Pt₃Cu₁₅Ga₂Ta₂ [Cm, #8] by ML-r2SCAN => mean imaginary dielectric constant ε₂ due to interband transitions at wavelengths of 800 to 2500 nm 51
Zn₃Cu₂Ti₃ [P-62m, #189] by ML-r2SCAN => mean imaginary dielectric constant ε₂ due to interband transitions at wavelengths of 800 to 2500 nm 40
AlPt₅Eu [R-3m, #166] by ML-r2SCAN => mean imaginary dielectric constant ε₂ due to interband transitions at wavelengths of 800 to 2500 nm 46
RuLa₄Si [C2/c, #15] by ML-r2SCAN => mean imaginary dielectric constant ε₂ due to interband transitions at wavelengths of 800 to 2500 nm 39